Surrogate-model predictions

Within surrogate HSE06 hybrid DFT, Se on O's site next to Si on Hf's site in monoclinic HfO2 [P21/c] is found to have an E_bind for Se_O[0] + Si_Hf[0] → (Se_O-Si_Hf)[0] (energy cost of separating the pair) of 1.87 eV.